Rough figures, taken from calculations and perturbed at random

| crystal | symmetry | system | functional | remark | result |
|---|---|---|---|---|---|
| monoclinic HfO2 | P21/c | In_Hf-Sr_Hf pair | approximate HSE06 | the host may rearrange around In_Hf–Sr_Hf(-1) | transition level above valence band (-1/-3) 1.28 eV |
| monoclinic ZrO2 | - | Sr on Zr's site next to Ta on Zr's site | approximate HSE06 | the host may rearrange around Sr_Zr–Ta_Zr(+1) | +1/-1 ionization level above the VBM 1.51 eV |